Estimated by a model fitted to DFT

{"formula": "bcc vanadium (100) deposited on trirutile zinc antimonate (100)", "xc": "estimated r2SCAN+rVV10", "remark": "this method failed a lab check: work of separation", "work of separation per unit area [J/m^2]": 4.57}
{"formula": "I4/mcm Cr5B3(001) on R-3 La4Ti3O12(10-14)", "xc": "estimated r2SCAN+rVV10", "remark": "this method failed a lab check: work of separation", "work of separation per unit area [J/m^2]": 1.86}